Surrogate-model predictions

With ML-DFT-HSE06, we obtain for a nearest-neighbor Sn_C–P_Si pair in 4H-carborundum (remark: shallow levels aren't counted) a transition level ε(2+/+) measured down from the CBM of 2.99 eV.
Calculations on C on Hf's site next to P on Hf's site in monoclinic HfO2 in P21/c with surrogate DFT-HSE06 (remark: shallow levels aren't counted) yield a transition level ε(-/3-) measured down from the CBM of 1.41 eV.
With estimated DFT-HSE06, we obtain for a nearest-neighbor Zn_Si–Al_Si pair in low quartz (silicon(IV) oxide) (remark: shallow levels aren't counted) a transition level ε(2-/3-) measured down from the CBM of 3.27 eV.